Rough figures, taken from calculations and perturbed at random

crystal & space group & case & theory & remark & result \\
\hline
anatase TiO2 & - & nearest-neighbor pair of a vacant oxygen site and aluminum substituting for titanium & approximate HSE06 & - & +2/+1 ionization level above the VBM 0.59 eV \\
zinc-blende GaAs & F-43m & Mg on Ga's site next to O on As's site & approximate HSE06 & - & thermodynamic 0/-1 level above the valence band 1.24 eV \\
HfO2 & Pca21 & Mg replacing a Hf atom paired with substitutional Ti on the Hf sublattice & approximate HSE06 & the host may rearrange around Mg_Hf–Ti_Hf(+1); a lower state of Mg_Hf–Ti_Hf(+1) may be missing; the host may rearrange around Mg_Hf(+1) & stabilization energy of the pair in Mg_Hf(+1) + Ti_Hf(0) → Mg_Hf–Ti_Hf(+1) 0.74 eV \\
wurtzite AlN & P63mc & nearest-neighbour configuration of Ge on the Al sublattice and an interstitial N atom & approximate HSE06 & - & binding energy when E_F lies at mid-gap 1.22 eV \\
HfZrO4 & Pc & substitutional Ta on the Hf sublattice next to the Hf vacancy, an ordered alloy & approximate HSE06 & - & transition level above valence band (-1/-3) 1.44 eV \\
hexagonal La2O3 & P-3m1 & C on O's site & approximate HSE06 & the host may rearrange around C_O(+6); C_O(+6) may not be converged; the host may rearrange around C_O(+4) & (+6/+4) level measured from the valence band maximum 2.49 eV \\
Al2O3 & C2/m & C_O–V_O pair carrying total charge -2, θ-phase & approximate r2SCAN & At the highest saddle the closed shell isn't the lowest electronic state & long-range migration barrier (along [0 1 0]) 3.55 eV \\
Ni & Fm-3m & manganese hopping via vacancies, fcc, on Ni's site, paired with a vacancy of Ni & approximate r2SCAN & - & migration barrier (in all three dimensions) 1.38 eV \\